Surrogate-model predictions

| Compound | Space group | Case | Functional | Result |
|---|---|---|---|---|
| wurtzite GaN | P63mc | Y on Ga's site next to a vacancy of Ga | ML-predicted HSE06 hybrid DFT | binding energy E<sub>b</sub> (Y<sub>Ga</sub><sup>×</sup> + V<sub>Ga</sub>′′ -> (Y<sub>Ga</sub>–V<sub>Ga</sub>)′′, > 0 is attractive) 0.55 eV |
| m-hafnium oxide | - | pair made of Hf-site Sr and Hf-site Al | surrogate HSE06 hybrid DFT | binding energy E<sub>b</sub> (neutral defects, > 0 is attractive) 1.73 eV |
| rock-salt magnesium oxide | - | pair made of Ni at an interstitial site and Mg-site Ga | ML-estimated HSE06 hybrid DFT | binding energy E<sub>b</sub> (neutral defects, > 0 is attractive) 0.68 eV |
| beta-Ga2O3 | C2/m | F on O's site next to Te on O's site | surrogate HSE06 hybrid DFT | binding energy E<sub>b</sub> (neutral defects, > 0 is attractive) 0.3 eV |
| HZO | Pc, monoclinic | pair made of Cu at an interstitial site and Co at an interstitial site, an ordered alloy | ML-estimated HSE06 hybrid DFT | binding energy E<sub>b</sub> (Co<sub>i</sub><sup>••</sup> + Cu<sub>i</sub><sup>••</sup> -> (Co<sub>i</sub>–Cu<sub>i</sub>)<sup>••••</sup>, > 0 is attractive) -0.47 eV |
| β-silicon nitride | - | pair made of Si-site Ta and Si-site Ag | estimated HSE06 hybrid DFT | binding energy E<sub>b</sub> (E<sub>F</sub> at the CBM, > 0 is attractive) -1.09 eV |
| wurtzite zinc oxide | - | pair made of Li at an interstitial site and Zn-site Ge | ML-predicted HSE06 hybrid DFT | binding energy E<sub>b</sub> (Ge<sub>Zn</sub><sup>••</sup> + Li<sub>i</sub><sup>•</sup> -> (Ge<sub>Zn</sub>–Li<sub>i</sub>)<sup>•••</sup>, > 0 is attractive) -0.97 eV |
| wurtzite aluminum nitride | P6<sub>3</sub>mc, hexagonal | pair made of Mn at an interstitial site and Al-site Sn | ML-HSE06 hybrid DFT | binding energy E<sub>b</sub> (Sn<sub>Al</sub>′ + Mn<sub>i</sub><sup>×</sup> -> (Sn<sub>Al</sub>–Mn<sub>i</sub>)′, > 0 is attractive) 0.82 eV |